Surrogate-model predictions

a MgTe2O5(001) (Pbcn)/MnS(100) (Fm-3m) stack was studied in ML-estimated r2SCAN+rVV10, where its W_sep equals 0.59 J/m^2. Within ML-estimated r2SCAN+rVV10, a LaRh(010) (Cmcm)/Al5C3N(0001) (P6_3/mmc) stack (remark: this method failed a lab check: work of separation) is found to have a W_sep of 1.12 J/m^2. Within ML-estimated r2SCAN+rVV10, a GaAs(111)B (F-43m)/Ge(111) (Fd-3m) stack is found to have a W_sep of 1.62 J/m^2. Within ML-estimated r2SCAN+rVV10, a Ge2ON2(110) (Cmc2_1)/GeO2(10-10) (P3_121) stack is found to have a W_sep of 3.43 J/m^2. Within ML-estimated r2SCAN+rVV10, Ir(001) on Mo-ended Mo2B(001) (CuAl2 structure) (remark: this method has passed no lab check, and failed one on pairs that react) is found to have a W_sep of 6.32 J/m^2.